According to ML-r2SCAN meta-GGA, Au/Ga site exchange in CsAu₃Ga₄ [P4/mmm, tetragonal] (charge: 0) has an energy to exchange two nearby atoms of 0.21 eV.
At the ML-r2SCAN meta-GGA level, Ga and Rh on each other's sites in Rh2Ga5 [P4/mbm] (charge: 0) shows an energy to exchange two nearby atoms of 1.51 eV.
According to ML-r2SCAN meta-GGA, Ru/La site exchange in LaRuGa [Pnma, orthorhombic] (charge: 0) has an energy to exchange two nearby atoms of 3.36 eV.
At the ML-r2SCAN meta-GGA level, B and S on each other's sites in B13S2 [R-3m] (charge: 0) shows an energy to exchange two nearby atoms of 2.74 eV.